ML estimates for materials that may not exist (not simulated directly)

1. orthorhombic RaPb7Zr4Ti4O24 (space group Fmm2): ML-r²SCAN (remark: without LO-TO splitting) highest zone-center phonon frequency 805 cm-1